crystal & symmetry & case & functional & remark & result \\
\hline
In0.5625Ga0.4375As/MgS on GaAs(001) & - & - & ML-HSE06 with spin–orbit coupling & this method failed a lab check & conduction band offset ΔEc (positive if lower in In0.5625Ga0.4375As) 1.0 eV \\
Ir(001) on SrO-ended SrTiO3(001) (cubic perovskite structure) & - & - & ML-r2SCAN+rVV10 with HSE06 band edges & - & ΦBn 1.0 eV \\
ordered ZnGe0.5Si0.5P2 & I-4, no. 82 & Zn vacancy (VZn), under the most favorable growth conditions for the defect & ML-r2SCAN with HSE06 band edges & further charges may be stable & energy of defect formation with the Fermi level at the gap centre 1.8 eV \\
lithium nickel oxide LiNi3O6 & I41/amd, no. 141 & (001)-oriented surface & ML-RPBE & - & DFT (RPBE) adsorption energy for H* -1.5 eV \\
crystalline Tc3Pt electrode on a-HfSiO4, with 7 interfacial O atoms per nm² & - & - & ML-DFT-r2SCAN & a learned potential made the glass; this method failed a lab check & gate electrode EWF 5.8 eV \\
Ti3Au deposited on F-terminated diamond(001) & - & - & ML-DFT-r2SCAN & - & γ_int -2.1 J m⁻² \\
AlSb(111)B [F-43m] deposited on CsICl2(12-32) [R-3m] & - & - & ML-r2SCAN+rVV10 with HSE06 band edges & - & valence band offset ΔEv (positive if lower in CsICl2) 1.5 eV \\
ordered MoSe0.5S1.5 & P3m1, no. 156 & Nb incorporated on the Mo sublattice (NbMo), under the most favorable growth conditions for the defect & ML-r2SCAN+rVV10 with HSE06 band edges & further charges may be stable & energy of defect formation with the Fermi level at the gap centre -0.3 eV \\